Estimates for ideal, clean interfaces

surrogate r2SCAN+rVV10 run on Im-3m W(110)/P6_3/mmc MoSe2(0001) (remark: this method failed a lab check: work of separation) finished: ideal work of separation = 1.17 J/m^2
surrogate r2SCAN+rVV10 run on Pm-3n V3Ge(110)/Pm-3m YMg(111) finished: ideal work of separation = 3.01 J/m^2
surrogate r2SCAN+rVV10 run on I4_1/amd Sn(100)/P6/mmm TiB2(10-12) finished: ideal work of separation = 2.55 J/m^2
surrogate r2SCAN+rVV10 run on Fm-3m CeO2(110)/I4_1/a BaMoO4(001) finished: ideal work of separation = 0.76 J/m^2
surrogate r2SCAN+rVV10 run on P-31m PbSb2O6(10-11)/R-3m B6O(01-12) finished: ideal work of separation = 3.03 J/m^2
surrogate r2SCAN+rVV10 run on P6/mmm YbSi2(11-20)/Pm-3m ErMg(100) finished: ideal work of separation = 2.45 J/m^2
surrogate r2SCAN+rVV10 run on Pm-3m MgPd(110)/P-6m2 TaN(10-10) finished: ideal work of separation = 1.82 J/m^2
surrogate r2SCAN+rVV10 run on GeO2(101) (rutile structure)–Ag(001) interface (remark: this method failed a lab check: a work of adhesion's change between two substrates) finished: ideal work of separation = 1.22 J/m^2